Estimates for ideal, clean interfaces

ML-predicted r2SCAN+rVV10 run on Os (0001) with a HfB12 (111) overlayer finished: work of interfacial separation = 6.48 J/m2